Surrogate-model predictions

With ML-r2SCAN+rVV10, we obtain for the VTc(100) (Pm$\bar{3}$m)/SnO$_{2}$(100) (P4$_{2}$/mnm) interface (remark: this method failed a lab check: work of separation) a work of separation of 3.92 J/m².

With ML-r2SCAN+rVV10, we obtain for the Ir$_{2}$Si(010) (Pnma)/Sr$_{2}$GeSe$_{4}$(010) (Ama2) interface (remark: this method failed a lab check: work of separation) a work of separation of 1.08 J/m².

With ML-r2SCAN+rVV10, we obtain for Fm-3m PaN(111) on P212121 GeF2(101) (remark: this method failed a lab check: work of separation) a work of separation of 3.11 J/m².

With ML-r2SCAN+rVV10, we obtain for P-6m2 ZrTe(10-11) on Fd-3m MgCu2(100) a work of separation of 2.16 J/m².

With ML-r2SCAN+rVV10, we obtain for P21/c SrBiO3(10-1) on Fm-3m PbSe(110) a work of separation of 0.99 J/m².

Calculations on Pm-3m Sc3InN(110) on F-43m AlSb(110) with ML-r2SCAN+rVV10 (remark: this method failed a lab check: work of separation) yield a work of separation of 2.22 J/m².

With ML-r2SCAN+rVV10, we obtain for the CuS(0001) (P6$_{3}$/mmc)/CoGe(100) (C2/m) interface a work of separation of 1.64 J/m².

With ML-r2SCAN+rVV10, we obtain for Pm-3m LaSn3(111) on Fm-3m CaF2(111) (remark: this method failed a lab check: work of separation) a work of separation of 0.48 J/m².